ML estimates for real and hypothetical materials:

With ML-r²SCAN+rVV10, we obtain for a cubic LaZn (110)/hexagonal YCu5 (0001) junction (remark: this method failed a lab check) an ideal work of separation of 2.6 J m⁻². With ML-r²SCAN+rVV10, we obtain for a 6H SiC (0001)B/rhombohedral InGaZnO4 (11-20) junction (remark: this method failed a lab check) an ideal work of separation of 2.8 J m⁻². Calculations on a cubic Ag3PO4 (110)/tetragonal Ba3TiS5 (001) junction with ML-r²SCAN+rVV10 (remark: this method failed a lab check) yield an ideal work of separation of 1.3 J m⁻². With ML-r²SCAN+rVV10, we obtain for Fm-3m ZrO2(110) on P42/mbc PdSe(001) (remark: this method failed a lab check) an ideal work of separation of 1.0 J m⁻². With ML-r²SCAN+rVV10, we obtain for a cubic CrN (100)/cubic SrTiO3 (100) junction (remark: this method failed a lab check) an ideal work of separation of 2.6 J m⁻². With ML-r²SCAN+rVV10, we obtain for a cubic NaF (100)/trigonal Li2ZrF6 (10-10) junction (remark: this method failed a lab check) an ideal work of separation of 0.4 J m⁻². Calculations on Fm-3m LaTe(100) on R-3c Al2O3(0001) with ML-r²SCAN+rVV10 (remark: this method failed a lab check) yield an ideal work of separation of 1.1 J m⁻². Calculations on R-3m Ba3P2O8(0001) on P63mc GaN(0001)A with ML-r²SCAN+rVV10 (remark: this method failed a lab check) yield an ideal work of separation of 1.1 J m⁻². With ML-r²SCAN+rVV10, we obtain for a body-centered tetragonal In (101)/orthorhombic MgB7 (011) junction, coincidence cell 3 (remark: this method failed a lab check) an ideal work of separation of 1.8 J m⁻². Calculations on a trigonal B2O3 (01-11)/fcc Cu (100) junction, coincidence cell 2 with ML-r²SCAN+rVV10 (remark: this method failed a lab check) yield an ideal work of separation of 0.6 J m⁻². With ML-r²SCAN+rVV10, we obtain for a TiSi2 (010) (Fddd)/cubic TaIr3 (100) junction, coincidence cell 2 (remark: this method failed a lab check) an ideal work of separation of 5.4 J m⁻². Calculations on an orthorhombic CuTe (001)/α-W (110) junction with ML-r²SCAN+rVV10 (remark: this method failed a lab check) yield an ideal work of separation of 1.7 J m⁻². With ML-r²SCAN+rVV10, we obtain for a hexagonal GaN (10-10)/cubic CdTe (110) junction (remark: this method failed a lab check) an ideal work of separation of 0.7 J m⁻². With ML-r²SCAN+rVV10, we obtain for a cubic RhSi (100)/orthorhombic ZnGeN2 (010) junction (remark: this method failed a lab check) an ideal work of separation of 2.1 J m⁻². With ML-r²SCAN+rVV10, we obtain for a cubic ZnGa2O4 (110)/ferroelectric orthorhombic ZrO2 (110) junction, coincidence cell 3 (remark: this method failed a lab check) an ideal work of separation of 2.3 J m⁻². Calculations on an orthorhombic PtGe (001)/monoclinic ZrTe3 (001) junction with ML-r²SCAN+rVV10 (remark: this method failed a lab check) yield an ideal work of separation of 0.7 J m⁻². With ML-r²SCAN+rVV10, we obtain for a cubic Li2S (110)/M'-GdTaO4 (001) junction (remark: this method failed a lab check) an ideal work of separation of 1.0 J m⁻². With ML-r²SCAN+rVV10, we obtain for a tetragonal Ca4As2O (001)/cubic CaF2 (111) junction (remark: this method failed a lab check) an ideal work of separation of 0.6 J m⁻². With ML-r²SCAN+rVV10, we obtain for P-421c Pd4Se(001) on I-42d ZnSiAs2(100) (remark: this method failed a lab check) an ideal work of separation of 2.8 J m⁻². With ML-r²SCAN+rVV10, we obtain for Fm-3m ZrN(100) on Cmcm KCuO2(110) (remark: this method failed a lab check) an ideal work of separation of 3.0 J m⁻². Calculations on a hexagonal InN (0001)A/rhombohedral Al4C3 (0001) junction with ML-r²SCAN+rVV10 (remark: this method failed a lab check) yield an ideal work of separation of 1.9 J m⁻². Calculations on a cubic BaZrO3 (100)/NaCl-type ThSe (100) junction with ML-r²SCAN+rVV10 (remark: this method failed a lab check) yield an ideal work of separation of 1.6 J m⁻². With ML-r²SCAN+rVV10, we obtain for a tetragonal Nb4O5 (101)/cubic ZrRu (110) junction (remark: this method failed a lab check) an ideal work of separation of 3.2 J m⁻². Calculations on a cubic CaO (100)/monoclinic SrAl4O7 (110) junction with ML-r²SCAN+rVV10 (remark: this method failed a lab check) yield an ideal work of separation of 1.5 J m⁻².